Neural-network predictions for materials that may not exist:

Hf₅Si₃/AlGaN₂(101̄0)
functional: ML-r²SCAN with HSE06 band edges
remark: this method failed a lab check
Schottky barrier to the conduction band: 1.4 eV

CrB/Ge(110)
functional: ML-r²SCAN with HSE06 band edges
remark: this method failed a lab check
Schottky barrier to the conduction band: 0.5 eV

ZrRu₂/O-terminated diamond(001)
functional: ML-r²SCAN with HSE06 band edges
remark: this method failed a lab check
Schottky barrier to the conduction band: 3.5 eV

Nb₃Ge/CdTe(001)
functional: ML-r²SCAN with HSE06 band edges
remark: this method failed a lab check
Schottky barrier to the conduction band: 0.5 eV

YPd3 on ZnO(10-10)
functional: ML-r²SCAN with HSE06 band edges
remark: this method failed a lab check
Schottky barrier to the conduction band: -0.2 eV

Sc₅Sn₃/Ge(111)
functional: ML-r²SCAN with HSE06 band edges
remark: this method failed a lab check
Schottky barrier to the conduction band: 0.4 eV

NiSb₂/AlGaN₂(101̄0)
functional: ML-r²SCAN with HSE06 band edges
remark: this method failed a lab check
Schottky barrier to the conduction band: 1.9 eV

FePt/Ge(001)
functional: ML-r²SCAN with HSE06 band edges
remark: this method failed a lab check
Schottky barrier to the conduction band: 0.6 eV

VB2 on AlGaN2(10-10)
functional: ML-r²SCAN with HSE06 band edges
remark: this method failed a lab check
Schottky barrier to the conduction band: 1.7 eV

NbZn₃/Ge(111)
functional: ML-r²SCAN with HSE06 band edges
remark: this method failed a lab check
Schottky barrier to the conduction band: 0.6 eV

NbC/GaN(0001)
functional: ML-r²SCAN with HSE06 band edges
remark: this method failed a lab check
Schottky barrier to the conduction band: 1.1 eV

Ni2In on β-Ga2O3(001)
functional: ML-r²SCAN with HSE06 band edges
remark: this method failed a lab check
Schottky barrier to the conduction band: 0.9 eV

VB₂/InGaP₂(001)
functional: ML-r²SCAN with HSE06 band edges
remark: this method failed a lab check
Schottky barrier to the conduction band: 0.8 eV

Ti3Au on AlGaAs2(001)
functional: ML-r²SCAN with HSE06 band edges
remark: this method failed a lab check
Schottky barrier to the conduction band: 0.8 eV

ZrC on Ge(001)
functional: ML-r²SCAN with HSE06 band edges
remark: this method failed a lab check
Schottky barrier to the conduction band: 0.4 eV

Ta₅As₄/GaN(0001)
functional: ML-r²SCAN with HSE06 band edges
remark: this method failed a lab check
Schottky barrier to the conduction band: 0.6 eV

Sc5Sn3 on Si(111)
functional: ML-r²SCAN with HSE06 band edges
remark: this method failed a lab check
Schottky barrier to the conduction band: 0.2 eV

Sc5Si3 on Si(111), with segregated Te
functional: ML-r²SCAN with HSE06 band edges
remark: this method failed a lab check
Schottky barrier to the conduction band: 0.2 eV

VIr3 on Cd2SeTe(001)
functional: ML-r²SCAN with HSE06 band edges
remark: this method failed a lab check
Schottky barrier to the conduction band: 0.2 eV

TaNi₂/Cd₂SeTe(110)
functional: ML-r²SCAN with HSE06 band edges
remark: this method failed a lab check
Schottky barrier to the conduction band: -0.2 eV

Zr₂Rh/Cd₂SeTe(001)
functional: ML-r²SCAN with HSE06 band edges
remark: this method failed a lab check
Schottky barrier to the conduction band: -0.1 eV

Nb₃Ga/Si(001), with Er segregation
functional: ML-r²SCAN with HSE06 band edges
remark: this method failed a lab check; 4f levels left out
Schottky barrier to the conduction band: 0.3 eV

VP₄/Ge(111)
functional: ML-r²SCAN with HSE06 band edges
remark: this method failed a lab check
Schottky barrier to the conduction band: 0.5 eV

Ni₂Ge/Si(001), with Bi segregation
functional: ML-r²SCAN with HSE06 band edges
remark: this method failed a lab check
Schottky barrier to the conduction band: 0.4 eV